Estimates for ideal, clean interfaces

With ML-predicted r²SCAN+rVV10, we obtain for orthorhombic Ba2ZnBi2 (010) with a TiSi2 (010) (Cmcm) overlayer (remark: this method failed a lab check: work of separation) a work of separation of 1.1 J/m². With ML-predicted r²SCAN+rVV10, we obtain for rhombohedral B6P (10-11) with a tetragonal V8N (100) overlayer (remark: this method failed a lab check: work of separation) a work of separation of 5 J/m². With ML-predicted r²SCAN+rVV10, we obtain for hexagonal LaZn5 (10-10) with a hexagonal Zr5Ge3 (10-10) overlayer a work of separation of 3.1 J/m². Calculations on P63/mmc Mg(0001) on Fd-3m LaRh2(110) with ML-predicted r²SCAN+rVV10 yield a work of separation of 2.5 J/m². Calculations on cubic HfO2 (110) with a FeB-type TiB (001) overlayer with ML-predicted r²SCAN+rVV10 (remark: this method failed a lab check: work of separation) yield a work of separation of 2.5 J/m². Calculations on Pm-3m PdCu3(110) on Fm-3m Cs2TeBr6(100) with ML-predicted r²SCAN+rVV10 (remark: this method failed a lab check: work of separation) yield a work of separation of 0.4 J/m². With ML-predicted r²SCAN+rVV10, we obtain for cubic C (110) with an orthorhombic PdGe (101) overlayer (remark: this method failed a lab check: work of separation) a work of separation of 3.3 J/m². With ML-predicted r²SCAN+rVV10, we obtain for hexagonal WSe2 (0001) with a hexagonal ZrB2 (10-11) overlayer (remark: this method failed a lab check: work of separation) a work of separation of 0.8 J/m². Calculations on orthorhombic NiGe (001) with a tetragonal Ti2N (110) overlayer with ML-predicted r²SCAN+rVV10 yield a work of separation of 4.2 J/m². Calculations on cubic GaP (100) with a cubic FeRh (100) overlayer with ML-predicted r²SCAN+rVV10 (remark: this method failed a lab check: work of separation) yield a work of separation of 2.8 J/m². With ML-predicted r²SCAN+rVV10, we obtain for CsCl-type TiTc (110) with a cubic SrPd2 (110) overlayer a work of separation of 3.2 J/m². Calculations on trigonal Te (10-10) with a tetragonal Sn (110) overlayer with ML-predicted r²SCAN+rVV10 (remark: this method failed a lab check: work of separation) yield a work of separation of 0.5 J/m².